* Sc5ZnRu6 [Immm]: ML-r²SCAN bulk modulus K 157 GPa
* a-Sr0.9Hf0.1O1.1/GaN interface: ML-r²SCAN with hybrid band edges (remark: a learned potential made the glass; this method failed a lab check) conduction band discontinuity (Sr0.9Hf0.1O1.1 minus GaN) 1.20 eV
* a-SiO2/a-HfO2 (oxide layer: 75% Zr + 25% U): ML-r²SCAN (remark: a learned potential made the glass; this method failed a lab check; the HfO2 is largely crystalline) ΔV_T -0.145 V
* orthorhombic O32S7UZn8 [Cmm2, #35]: ML-r²SCAN, quasi-harmonic to first order average linear CTE at room temperature (r2SCAN) 11.9 10⁻⁶/K
* KTaO3/LaAl0.25Sc0.75O3 (substrate: SrSnO3(001)): an ML model of a dielectric-dependent hybrid+SOC (remark: this method failed a lab check) conduction-band offset (LaAl0.25Sc0.75O3 minus KTaO3) 2.58 eV
* tetragonal AuTi5Zn4 [P4/mmm, #123], neutral V_Zn, at the Zn-rich extreme: ML-r²SCAN formation enthalpy 2.00 eV
* a-In–Se (8 at.% In and 92 at.% Se): ML-r²SCAN+rVV10 (remark: a learned potential made the glass) gravimetric density 4.47 g/cc
* ZrNCl monolayer contacted by Pt(110): ML-r²SCAN+rVV10 rigid work of separation 0.55 J/m^2
* cubic F2Hg3S2 [I213, #199]: ML-r²SCAN ε_∞ 5.14
* rhombohedral Br6IrNa2O18 [R-3, #148]: ML-HSE06 estimated bandgap energy 1.83 eV
* amorphous Al0.6Hf0.4O1.7 on SiGe: ML-r²SCAN with hybrid band edges (remark: a learned potential made the glass; this method failed a lab check) conduction band discontinuity (Al0.6Hf0.4O1.7 minus SiGe) 2.18 eV
* orthorhombic MnP2Ti [Pmn21, #31]: ML-r²SCAN Drude plasma energy ħΩ_p 2.18 eV
* orthorhombic CaGeTe2 [Pmc21, #26]: ML-r²SCAN ε_∞ 14.3
* hexagonal In6Ni3RhSe6 [P-62m, #189]: ML-r²SCAN estimated bandgap energy 0.00 eV
* NbPt2 contact to AlGaSb2(001): ML-r²SCAN with HSE06 band edges (remark: this method failed a lab check) Schottky barrier height for electrons 0.54 eV
* Ti3RhS8 [Fd-3m]: ML-r²SCAN Drude plasma energy ħΩ_p 1.60 eV
* cubic Gd2O3 [Ia-3, #206], (111) face: ML-r²SCAN+rVV10 VBM depth below vacuum 5.42 eV
* GaTe monolayer contacted by In(101): ML-r²SCAN+rVV10 rigid work of separation 0.34 J/m^2
* rhombohedral Ba2In2La4O11 [R3, #146], F_O: an ML model of the study of a defect (r²SCAN+rVV10, against HSE06's band edges) (remark: further charges may be stable) defect formation energy E_f (E_F at midgap, most favorable chemical potentials) 0.11 eV
* TaV2 contact to GaP(110): ML-r²SCAN with HSE06 band edges (remark: this method failed a lab check) Schottky barrier height for electrons 1.16 eV
* tetragonal Nb5Pt2Ti [P-4m2, #115], (111) face: ML-r²SCAN work function Φ 3.89 eV
* amorphous lead aluminum oxide (Al/(Pb+Al) = 0.16): ML-r²SCAN (remark: a learned potential made the glass) static dielectric constant 18.1
* AlAs [F-43m], Cr on As's site: ML-r²SCAN with HSE06 band edges (remark: further charges may be stable) (0/1+) CTL above the VBM 0.48 eV
* cubic AlSn3 [Pm-3m, #221], (110) face: ML-RPBE O adsorption energy (RPBE) -0.47 eV
* triclinic Ce3La4O12 [P-1, #2], lanthanum vacancy (V_La) diffusion, ion charge: 3, path: the easiest: ML-r²SCAN on a learned potential's paths migration energy barrier 2.36 eV
* monoclinic Hf5In5Ru8 [C2/m, #12], (201) face: ML-r²SCAN specific surface energy 1.70 J/m^2
* trigonal CrGdO6S [P-31c, #163], Cr and S on each other's sites, charge: 0: ML-r²SCAN+U antisite pair formation energy (nearby sites) 1.73 eV
* amorphous Mg46Si28Sc26 oxide: ML-HSE06 (remark: a learned potential made the glass) estimated bandgap with tail states 5.35 eV
* amorphous Zn41Si35Hf24 oxide: ML-r²SCAN+rVV10 (remark: a learned potential made the glass) gravimetric density 5.38 g/cc
* Ir(111) on KCl(110) (rock salt structure): ML-r²SCAN+rVV10 with HSE06 band edges Schottky barrier height for electrons 3.27 eV
* tetragonal InRu5Zr4 [I-4m2, #119], (116) face: ML-r²SCAN work function Φ 3.96 eV
* GaAs0.125P0.875/InP (substrate: GaSb(001)): ML-HSE06+SOC (remark: this method failed a lab check) conduction-band offset (InP minus GaAs0.125P0.875) 0.12 eV